Surrogate-model predictions

hexagonal TaSi<sub>2</sub> (0001)/hexagonal AuSn (0001) stack
functional: ML-r²SCAN+rVV10
W<sub>sep</sub>: 2.82 J/m2

Fd-3m YRh2(111) on R-3 MgTiO3(0001)
functional: ML-r²SCAN+rVV10
remark: this method failed a lab check: work of separation
W<sub>sep</sub>: 2.53 J/m2

Mo (110) bonded to SnO2-ended BaSnO<sub>3</sub> (001)
functional: ML-r²SCAN+rVV10
remark: this method failed a lab check: a work of adhesion's change between two substrates
W<sub>sep</sub>: 2.49 J/m2

tetragonal CrO<sub>2</sub> (110)/tetragonal CuGaSe<sub>2</sub> (101) stack
functional: ML-r²SCAN+rVV10
remark: this method failed a lab check: work of separation
W<sub>sep</sub>: 1.13 J/m2

hexagonal Hf<sub>2</sub>S (0001)/hexagonal Dy (0001) stack
functional: ML-r²SCAN+rVV10
W<sub>sep</sub>: 3.18 J/m2

cubic SrS (100)/cubic ZrO<sub>2</sub> (111) stack
functional: ML-r²SCAN+rVV10
W<sub>sep</sub>: 0.61 J/m2

cubic BAs (110)/skutterudite IrSb<sub>3</sub> (110) stack
functional: ML-r²SCAN+rVV10
W<sub>sep</sub>: 1.59 J/m2

R-3m MoB2(01-12) on P63mc CdSe(11-20)
functional: ML-r²SCAN+rVV10
remark: this method failed a lab check: work of separation
W<sub>sep</sub>: 1.4 J/m2

Mg (0001) bonded to BeAl<sub>2</sub>O<sub>4</sub> (100)
functional: ML-r²SCAN+rVV10
remark: this method failed a lab check: a work of adhesion's change between two substrates
W<sub>sep</sub>: 1.65 J/m2

AuCu3-type TmIn<sub>3</sub> (100)/cubic BP (111)A stack
functional: ML-r²SCAN+rVV10
remark: this method failed a lab check: work of separation
W<sub>sep</sub>: 2.26 J/m2

orthorhombic SrNbO<sub>3</sub> (010)/cubic Ca (110) stack
functional: ML-r²SCAN+rVV10
W<sub>sep</sub>: 1.79 J/m2

trigonal Co<sub>2</sub>AlSi<sub>2</sub> (0001)/tetragonal CuInS<sub>2</sub> (110) stack
functional: ML-r²SCAN+rVV10
remark: this method failed a lab check: work of separation
W<sub>sep</sub>: 1.14 J/m2

bcc Ta (111)/α-B<sub>6</sub>O (0001) stack
functional: ML-r²SCAN+rVV10
remark: this method failed a lab check: work of separation
W<sub>sep</sub>: 4.06 J/m2

SiC (110) (F-43m)/tetragonal Ba<sub>3</sub>In<sub>2</sub>O<sub>6</sub> (001) stack
functional: ML-r²SCAN+rVV10
W<sub>sep</sub>: 1.59 J/m2

FeB-type ZrGe (010)/hexagonal ZrB<sub>2</sub> (10-11) stack
functional: ML-r²SCAN+rVV10
W<sub>sep</sub>: 2.89 J/m2

monoclinic Pd<sub>5</sub>B<sub>2</sub> (100)/rhombohedral YOF (0001) stack
functional: ML-r²SCAN+rVV10
remark: this method failed a lab check: work of separation
W<sub>sep</sub>: 0.56 J/m2

B2 YAg (110)/zinc-blende ZnTe (100) stack
functional: ML-r²SCAN+rVV10
remark: this method failed a lab check: work of separation
W<sub>sep</sub>: 1.53 J/m2

TiAl (101) bonded to TiC (110)
functional: ML-r²SCAN+rVV10
remark: this method has passed no lab check, and failed one on pairs that react
W<sub>sep</sub>: 4.47 J/m2

fluorite-type PrH<sub>2</sub> (110)/orthorhombic Ru<sub>5</sub>Si<sub>3</sub> (110) stack
functional: ML-r²SCAN+rVV10
W<sub>sep</sub>: 3.04 J/m2

P6422 TaSi2(0001) on Pm-3m LiTl(111)
functional: ML-r²SCAN+rVV10
W<sub>sep</sub>: 1.95 J/m2

Fd-3m C(110) on R-3m KSmS2(0001)
functional: ML-r²SCAN+rVV10
W<sub>sep</sub>: 0.39 J/m2

L12 CuAu<sub>3</sub> (110)/trigonal La<sub>2</sub>O<sub>3</sub> (01-11) stack
functional: ML-r²SCAN+rVV10
remark: this method failed a lab check: work of separation
W<sub>sep</sub>: 1.02 J/m2

P6/mmm HfB2(11-20) on Pm-3m CuAu3(100)
functional: ML-r²SCAN+rVV10
W<sub>sep</sub>: 3.62 J/m2

Pnma Fe3C(010) on Fm-3m Au(110)
functional: ML-r²SCAN+rVV10
W<sub>sep</sub>: 3.54 J/m2